Estimated by a model fitted to DFT

formula	theory	remark	result
HfMo2(100) (Fd-3m) deposited on NaCl(100) (Fm-3m)	ML-r2SCAN+rVV10	this method failed a lab check: work of separation	interface separation energy 0.85 J m⁻²
NbAs2(10-1) (C2/m) deposited on HfSiO4(101) (I41/amd)	ML-r2SCAN+rVV10	this method failed a lab check: work of separation	interface separation energy 0.65 J m⁻²
V3B2(100) (P4/mbm) deposited on CuBS2(110) (I-42d)	ML-r2SCAN+rVV10	this method failed a lab check: work of separation	interface separation energy 2.6 J m⁻²
Sb(0001) on an Al-terminated 211 MAX-structured Ti2AlN(0001) substrate	ML-r2SCAN+rVV10	this method has passed no lab check, and failed one on pairs that react	work of interfacial separation per unit area 0.89 J m⁻²
ScB2(10-11) (P6/mmm) deposited on Ni3P(110) (I-4)	ML-r2SCAN+rVV10	-	interface separation energy 3 J m⁻²
P4/mmm MnIr(112) on Pca21 HfO2(100)	ML-r2SCAN+rVV10	this method failed a lab check: work of separation	interface separation energy 1.79 J m⁻²
Cu(111) on a Co2Si-structured Ni2Si(101) substrate	ML-r2SCAN+rVV10	this method has passed no lab check, and failed one on pairs that react	work of interfacial separation per unit area 3.47 J m⁻²
Pm-3n Nb3Sn(110) on Pm-3n Cr3Si(100)	ML-r2SCAN+rVV10	-	interface separation energy 4.94 J m⁻²
Sr3P4(110) (Fdd2) deposited on AgBr(100) (Fm-3m)	ML-r2SCAN+rVV10	-	interface separation energy 1.16 J m⁻²
BaHBr(001) (P4/nmm) deposited on HfO2(100) (Pca21)	ML-r2SCAN+rVV10	-	interface separation energy 0.35 J m⁻²
Sn(100) (I41/amd) deposited on NbP(101) (I41md)	ML-r2SCAN+rVV10	-	interface separation energy 1.96 J m⁻²
F-43m AlSb(100) on F-43m InP(110)	ML-r2SCAN+rVV10	-	interface separation energy 1.39 J m⁻²
PtCoO2(0001) (R-3m) deposited on CaZn2As2(0001) (P-3m1)	ML-r2SCAN+rVV10	this method failed a lab check: work of separation	interface separation energy 3.15 J m⁻²
KAlF4(001) (P4/mbm) deposited on LiTa3O8(110) (C2/c)	ML-r2SCAN+rVV10	-	interface separation energy 0.21 J m⁻²
Fm-3m TaN(100) on Pnnm Pd2B(010)	ML-r2SCAN+rVV10	-	interface separation energy 2.34 J m⁻²
R-3m Ti8C5(01-12) on Pnma Cr3C2(001)	ML-r2SCAN+rVV10	-	interface separation energy 3.99 J m⁻²